glassy Ga$_{0.55}$In$_{0.06}$Te$_{0.12}$Se$_{0.27}$ | ML-r2SCAN (remark: a learned potential made the glass) | static dielectric constant: 18.8
crystalline RuW on amorphous HfO2 with 4.5 O/nm² between them | ML-r2SCAN (remark: a learned potential made the glass; this method failed a lab check) | effective work function: 4.64 eV